Machine-learning estimates, not calculations

HfZrO4 (No. 7), zirconium–tantalum complex (Zr_O–Ta_Hf), an ordered alloy by surrogate HSE06 hybrid DFT (remark: shallow levels aren't counted) -> (3-/4-) thermodynamic transition level below the conduction band edge 0.22 eV
antiferrodistortive SrTiO3, hydrogen–phosphorus complex (H_i–P_Ti) by ML-estimated HSE06 hybrid DFT (remark: shallow levels aren't counted) -> (2+/0) thermodynamic transition level below the conduction band edge 0.22 eV
3C-SiC (F-43m), Al on Si's site next to Mg on Si's site by estimated HSE06 hybrid DFT (remark: shallow levels aren't counted) -> (0/-) thermodynamic transition level below the conduction band edge 1.72 eV
beta-Ga2O3 (C2/m), As on Ga's site next to Mg on Ga's site by ML-predicted HSE06 hybrid DFT (remark: shallow levels aren't counted) -> (+/-) thermodynamic transition level below the conduction band edge 0.85 eV